crystal  symmetry  method  predicted bandgap [eV]
Sn7RuW8O32  C2, #5  ML-DFT-HSE06  1.98
Na3Ac2PuTe6  C2/m, #12  ML-DFT-HSE06  1.96
YScTiO5  Pbam, #55  ML-DFT-HSE06  4.82
ordered CsSr0.5Ca0.5Bi  P-4m2, #115  ML-GW (G₀W₀@HSE06)  2.02
Na2PdBr6  P21/c, #14  ML-DD-r2SCANH with spin-orbit coupling  2.24
Mn5Al6O14  P21/c  ML-DFT-HSE06  3.59
Be2B2O5  P4  ML-DFT-HSE06  8.81
Li4O(O2)  P-6m2  ML-DFT-HSE06  4.33
Fe4Cu12RuRh3  P-1  ML-DFT-HSE06  0.00
Ba3Sr2Sb2O2  P1, #1  ML-DFT-HSE06  1.55
LaBiRuO5  P-1, #2  ML-DFT-HSE06  1.62
Rb2TlBi  P21/m, #11  ML-DFT-HSE06  0.53
Ti3Ga20O6N20  P1, #1  ML-DFT-HSE06  3.30
cubic CaMn7O12  -  ML-DFT-HSE06  0.00
SH2O2F2·HF  P-1, #2  ML-DFT-HSE06  8.53
TlAgNpSe3  Cmcm, #63  ML-DFT-HSE06  1.44